Crystal  Symmetry  Case  Functional  Remark  Result
K3TlGa4Si2S12  I4/mcm  -  ML-r2SCAN+rVV10  -  E_form -1.06 eV/atom
K3Y3AgMg3CdAlSe5S7  P1  Cl on S's site  an ML model of the study of a defect (r2SCAN+rVV10, against HSE06's band edges, with one trapped carrier's self-interaction removed)  further charges may be stable  defect formation energy (DFE) with EF at the center of the band gap, under defect-favoring growth conditions 1.01 eV